Machine-learning estimates, not calculations

Task: estimate the surrogate r2SCAN+rVV10 result for monoclinic Ir4Si5(100) on top of zinc-blende AlSb(110) (remark: this method failed a lab check: work of separation).
Answer: work of separation (WoS) 1.39 J m-2

Q: What does surrogate r2SCAN+rVV10 give for tetragonal TaO2(100) on top of trigonal SiO2(10-11) (remark: this method failed a lab check: work of separation)?
A: The work of separation (WoS) is 2.45 J m-2.

Task: estimate the surrogate r2SCAN+rVV10 result for tetragonal TaP(001) on top of tetragonal TaMoN(001).
Answer: work of separation (WoS) 3.09 J m-2

Q: What does surrogate r2SCAN+rVV10 give for P63/mmc ZrNi3(10-10) on P63mc CdS(10-10) (remark: this method failed a lab check: work of separation)?
A: The work of separation (WoS) is 1.92 J m-2.

Task: estimate the surrogate r2SCAN+rVV10 result for cubic Li3Sb(110) on top of orthorhombic KO(010).
Answer: work of separation (WoS) 0.52 J m-2

Q: What does surrogate r2SCAN+rVV10 give for delafossite PtCoO2(01-12) on top of cubic LaTe(100)?
A: The work of separation (WoS) is 2.23 J m-2.

Q: What does surrogate r2SCAN+rVV10 give for P4/nmm ZrS(001) on P-43m Cu3NbS4(100) (remark: this method failed a lab check: work of separation)?
A: The work of separation (WoS) is 0.68 J m-2.

Task: estimate the surrogate r2SCAN+rVV10 result for Fd-3m Ti2C(100) on P4/nmm LaOCl(001) (remark: this method failed a lab check: work of separation).
Answer: work of separation (WoS) 0.68 J m-2

Task: estimate the surrogate r2SCAN+rVV10 result for cubic LuPd(100) on top of cubic TaC(100).
Answer: work of separation (WoS) 2.65 J m-2

Task: estimate the surrogate r2SCAN+rVV10 result for P-3m1 SrMg2N2(0001) on F-43m GaN(111)A.
Answer: work of separation (WoS) 2.56 J m-2

Task: estimate the surrogate r2SCAN+rVV10 result for fcc Ag(110) on top of tetragonal Si3Ge(210) [diamond structure (310)] (remark: this method failed a lab check: work of separation).
Answer: work of separation (WoS) 1.86 J m-2

Q: What does surrogate r2SCAN+rVV10 give for monoclinic Nb2Se3(10-1) on top of orthorhombic GeAsSe(001) (remark: this method failed a lab check: work of separation)?
A: The work of separation (WoS) is 0.27 J m-2.